Surrogate-model predictions

[ML-estimated HSE06] MgO [Fm-3m], Sb on interstitial sites carrying total charge +1, rock-salt: migration barrier = 0.84 eV
[surrogate HSE06] cubic Sc2O3 [Ia-3], one Ti atom in place of a host Sc atom and Fe occupying one Sc site on neighbouring sites: binding energy (positive if they attract) (Fermi level at the conduction band's bottom) = -0.27 eV
[ML-HSE06] zinc-blende CdTe, Ag_Cd-Mn_Cd complex: binding energy (positive if they attract) (Ag_Cd(-1) + Mn_Cd(0) → Ag_Cd–Mn_Cd(-1)) = 0.06 eV
[ML-predicted HSE06] silicon, As_Si-Cu_i pair: binding energy evaluated at the valence band's top = -0.42 eV
[estimated HSE06] rhombohedral perovskite LaAlO3, In in place of one La atom next to a Be atom at an interstitial site: stabilization energy of the pair in In_La(0) + Be_i(0) → In_La–Be_i(0) = 0.74 eV
[ML-HSE06] wurtzite GaN, Al on Ga's site next to Y on Ga's site: energy lowering upon pairing, Al_Ga(0) + Y_Ga(0) → Al_Ga–Y_Ga(0) = 0.03 eV
[ML-HSE06] InGaZnO4 [P2/m], Ga_Zn-Nb_In pair, an ordered alloy: binding energy (positive if they attract) (Ga_Zn(+1) + Nb_In(+2) → Ga_Zn–Nb_In(+3)) = -0.56 eV
[ML-estimated HSE06] rutile SnO2, single Al atom replacing Sn and P substituting for O side by side (remark: shallow levels aren't counted): ε(0/-1) above the valence band maximum = 2.54 eV
[ML-HSE06] zincite (ZnO), As_Zn-Zn_i pair: binding energy (positive if they attract) (Fermi level at the conduction band's bottom) = 0.5 eV
[surrogate HSE06] wurtzite AlN, C_Al-Re_Al pair: binding energy (positive if they attract) (C_Al(+1) + Re_Al(0) → C_Al–Re_Al(+1)) = 0.76 eV
[ML-HSE06] HfO2 [Pca21], I_O-S_O pair (remark: shallow levels aren't counted): ε(+1/-1) above the valence band maximum = 5.04 eV
[surrogate HSE06] sinoite (Si2N2O), first-neighbour pair formed by the F_i defect and the Ag-on-Si substitution: binding energy of the complex formed via Ag_Si(-1) + F_i(-1) → Ag_Si–F_i(-2) = 0.54 eV